Cd<sub>2</sub>Sb<sub>3</sub>AsS<sub>8</sub> (P4<sub>3</sub>2<sub>1</sub>2) was studied in ML-r²SCAN+rVV10 shifted to the HSE06 gap, where its refractive index at 589 nm (across c) equals 3.59. Within ML-r²SCAN shifted to the HSE06 gap, V<sub>2</sub>TiBaO<sub>8</sub> (P-3m1) is found to have a refractive index at 589 nm (across c) of 2.11.